Surrogate-model predictions

ML-predicted r2SCAN run on wurtzite BeO, As_i carrying total charge +3 finished: migration enthalpy = 2.06 eV
ML-r2SCAN run on MgO, Mn(i) in charge state +1, rock-salt finished: rate-limiting migration barrier = 0.39 eV
estimated r2SCAN run on AlAs (F-43m), La atom at an interstitial site [+3], zinc-blende finished: hopping barrier for long-range diffusion = 1.64 eV
surrogate r2SCAN run on HfO2, interstitially diffusing Ti with charge +1, polar orthorhombic finished: migration barrier = 2.74 eV
ML-estimated r2SCAN run on CoSi2, Mg_Si–V_Si complex, fluorite-type finished: activation energy for migration = 1.97 eV
ML-predicted r2SCAN run on SiC (P63mc), interstitial N atoms [+1], 4H finished: diffusion barrier = 2.43 eV
ML-estimated HSE06 run on Si, interstitial Cl atom, q = -1, diamond-cubic finished: kinetic barrier to long-range diffusion = 1.2 eV
ML-r2SCAN run on GeO2 (P42/mnm), interstitial Cr atoms, q = +4, rutile finished: energy barrier for diffusion (excluding formation) = 1.48 eV
estimated r2SCAN run on rutile TiO2, mobile interstitial Co [+1] finished: migration barrier = 0.89 eV
estimated r2SCAN run on GaSb (F-43m), Sn_int(+2), zinc-blende finished: migration barrier = 1.18 eV
surrogate r2SCAN run on Al2O3, interstitial Ag atoms, q = 0, θ-phase finished: migration energy = 0.17 eV
surrogate HSE06 run on AlN (P63mc), Ga(N) diffusing via V(N) in the -1 charge state, wurtzite finished: rate-limiting migration barrier = 4.73 eV
estimated r2SCAN run on SnO, I_O + V_O complex [+3], tetragonal finished: migration barrier = 1.68 eV
ML-HSE06 run on BAs (F-43m), Y_B–V_B complex carrying total charge -3, zinc-blende finished: migration energy = 3.99 eV
ML-predicted r2SCAN run on tetragonal ZrO2, Cr_i carrying total charge +3 finished: migration barrier = 2.4 eV
ML-estimated r2SCAN run on CaF2 (Fm-3m), interstitial Au atom in the +3 charge state, fluorite-type finished: migration enthalpy = 2.31 eV
surrogate r2SCAN run on rutile SnO2, O-site As with an adjacent O vacancy with charge +1 finished: migration energy = 2.48 eV
ML-predicted r2SCAN run on Cu2O (Pn-3m), Sb interstitial with charge +5, cuprite finished: activation energy for migration = 1.48 eV
estimated r2SCAN run on SrTiO3, vacancy-assisted F on O sites (with V_O) with charge +3, tetragonal finished: rate-limiting migration barrier = 0.63 eV
surrogate r2SCAN run on zinc-blende InP, Al_int, q = +1 finished: migration barrier = 1.26 eV
ML-estimated r2SCAN run on GaAs, interstitial Be atoms in charge state 0, zinc-blende finished: migration enthalpy = 0.81 eV